A fitted model's guesses for real and hypothetical materials:

Compound; Method; Work of separation without relaxation [J/m²]
Al(111) contact to monolayer α-In2Se3 (octahedral In down); ML-r²SCAN+rVV10; 0.87